Values estimated by a neural network (not simulated directly):

ML-DFT (r2SCAN) run on Ba5Hf2S11 in P-1, No. 2 finished: effective mass of holes = 2.1 m0
ML-DFT (r2SCAN) run on sodium hexafluoroscandate in P-31c, No. 163 finished: effective mass of holes = 26 m0
ML-r²SCAN+rVV10 run on BaPH in R3m, No. 160 finished: effective mass of holes = 0.6 m0
ML-DFT (r2SCAN) run on ordered Zn0.25Cd0.75InSiN3 in P-1, No. 2 finished: effective mass of holes = 1.8 m0